Estimates for ideal, clean interfaces

Compound, Theory, Remark, Interfacial work of separation [J m⁻²]
Pa-3 PdSb2(100) deposited on Fm-3m PrH2(111), surrogate r2SCAN+rVV10, -, 1.34
P63/mcm Nb5N6(10-10) on Pmmn Cu3Al(001), surrogate r2SCAN+rVV10, -, 2.96
Fd-3m ZrMo2(110) deposited on P21/c Pd7Se2(001), surrogate r2SCAN+rVV10, -, 4.5
P4/mmm MnPt(101) deposited on P63/mmc AlTi4N3(0001), surrogate r2SCAN+rVV10, -, 4.57
Pnma NiSi(111) deposited on I-42d AgGaTe2(110), surrogate r2SCAN+rVV10, this method failed a lab check: work of separation, 1.54
I4/mmm Pt2Si(101) deposited on Pm-3m BaNbO3(110), surrogate r2SCAN+rVV10, -, 1.5
P63/mmc Hf2S(10-12) deposited on P-31m Li2ZrF6(10-10), surrogate r2SCAN+rVV10, this method failed a lab check: work of separation, 0.74
P4/nmm CaHBr(001) deposited on P-1 CaGe2O5(010), surrogate r2SCAN+rVV10, -, 0.39